According to ML-r2SCAN, the (100) face of K4Li3Rb2Ga3F18 in Immm, no. 71 has an ionization potential of 7.36 eV.
At the ML-r2SCAN+rVV10 level, tin(100) on top of molybdenum disilicide-type tungsten disilicide (110) (remark: this method failed a lab check) shows a work of separation of 1.83 J/m².
According to ML-r2SCAN with hybrid band edges, a-In0.8Mg0.2O1.4 on a gallium nitride substrate (remark: a learned potential made the glass; this method failed a lab check) has an electron barrier of -1.44 eV.
According to ML-r2SCAN, HfAl2Ni4La4 in Immm has a plasma frequency of 2.66 eV.
According to ML-r2SCAN, ScP in Fm-3m has a mean linear thermal expansion at 300 K of 9.6 ppm/K.
According to ML-r2SCAN, the (101) face of Li14MgF16 in I4/mmm, no. 139 (from the bulk band edges) has an ionization potential of 8.15 eV.
According to ML-r2SCAN, Tb2Al2Sn2Os2Pd3 in P-1, no. 2 (remark: 4f levels left out) has a predicted band gap of 0.00 eV.
According to ML-r2SCAN+rVV10, Pd(111) on Ta-ended TaN(0001) (ε-TaN structure) (remark: this method failed a lab check) has a work of separation of 5.85 J/m².
At the ML-r2SCAN+U level, the (011) face of Cd2CoO4 in Pnma, no. 62 (from the bulk band edges) shows an ionization potential of 5.95 eV.
At the ML-r2SCAN level, La2Ag2Ga in Immm, no. 71 shows a plasma frequency of 3.36 eV.
At the ML-r2SCAN with HSE06's shift level, amorphous gallium-antimony-selenium (20 at.% Ga, 17 at.% Sb and 63 at.% Se) (remark: a learned potential made the glass; this method failed a lab check) shows a predicted Tauc gap of 1.54 eV.
At the ML-r2SCAN level, InAlAs2(110) covered by ZrZn2 shows an interface energy of 0.36 J/m².
According to ML-r2SCAN, amorphous Sb32As17Se51 (remark: a learned potential made the glass) has a static dielectric constant of 23.5.
According to ML-r2SCAN and r2SCAN+rVV10, CrAsTe in Pca21 has a static permittivity of 19.6.
According to ML-RPBE, the (0001) face of Fe3RhAl2 in P6/mmm, no. 191 has an adsorption energy of H by RPBE of -0.51 eV.
At the ML-r2SCAN+U level, AgCo(SeO3)2 in P21/c shows an energy of formation of -0.85 eV per atom.
According to an ML model of a learned potential, amorphous Ge37As8Sb7S34Te14 has a density of 4.25 g/cm³.
At the ML-r2SCAN+rVV10 level, Ti2CCl2/monolayer MoSSe (Se side down) shows a unrelaxed work of separation of 0.29 J/m².
According to ML-r2SCAN+rVV10, I4/mmm Th2N2Te(101) on Imma NiFe2O4(100) [spinel (110)] (remark: this method failed a lab check) has a work of separation of 1.71 J/m².
At the ML-r2SCAN+rVV10 level, the (010) face of Ti2VSe9 in P-1, no. 2 shows an ionization potential of 5.12 eV.
According to ML-HSE06, the (10-1) surface of CaHg3O2 in C2/m (from the bulk band edges) has an ionization potential of 5.26 eV.
According to ML-HSE06, Na2Cr(SeO4)2·2H2O in P-1 has an electronic permittivity of 2.59.
According to ML-r2SCAN+rVV10 with HSE06 band edges, the Pnma germanium selenide (001)/P-43m copper niobium sulfide (110) heterojunction has a valence offset (film less substrate) of 0.62 eV.
According to ML-r2SCAN+rVV10, Ca4O3(OH)2 in P-3m1, no. 164 has a mean electron mass of 0.77 electron masses.